Estimated by a model fitted to DFT

1. Pm-3m RbAu (100) covered by I4/mcm Mo2B (211): surrogate r²SCAN+rVV10 (remark: this method failed a lab check: work of separation) work of separation 1.4 J/m²
2. P6/mmm LaZn5(10-10) on Fd-3m Si(111): surrogate r²SCAN+rVV10 (remark: this method failed a lab check: work of separation) work of separation 2.7 J/m²